Machine-learning estimates for known or invented materials (not simulated directly).

* La3PtGaS7 (P63), (10-10) surface: ML-r²SCAN estimated band gap energy at the crystal face 1.3 eV
* C8H6IN3 (Pna2_1, #33), (120) facet: ML-r²SCAN estimated band gap energy at the crystal face 2.5 eV
* Cu2MoO5 (C2/m, #12), (100) facet: ML-r²SCAN estimated band gap energy at the crystal face 0.7 eV
* Ba4YTlSb2O12 (P2_1, #4), (102) facet: ML-r²SCAN estimated band gap energy at the crystal face 1.4 eV
* Ag2Pb5CSO11 (Pmn2_1, #31), (100) facet: ML-r²SCAN estimated band gap energy at the crystal face 2.4 eV
* TlIn3S3 (Pnnm, #58), (110) facet: ML-r2SCAN+rVV10 estimated band gap energy at the crystal face 1.1 eV
* titanium dioxide (TiO2) (C2/m, #12), (001) facet: ML-r²SCAN estimated band gap energy at the crystal face 2.9 eV
* ordered Cd0.25Mg0.75O (Pmn2_1, #31), (010) facet: ML-r²SCAN estimated band gap energy at the crystal face 2.2 eV
* In4GeSb2Te (I-42m, #121), (001) facet: ML-r2SCAN+rVV10 estimated band gap energy at the crystal face 0.1 eV
* Tc2NiSnF12 (Pnma, #62), (103) facet: ML-r²SCAN estimated band gap energy at the crystal face 0.9 eV
* Gd2YInW3O15 (I-4m2, #119), (001) facet: ML-r²SCAN estimated band gap energy at the crystal face 3.6 eV
* magnesium orthosilicate (Mg2SiO4) (I4/mmm, #139), (110) facet: ML-r²SCAN estimated band gap energy at the crystal face 4.5 eV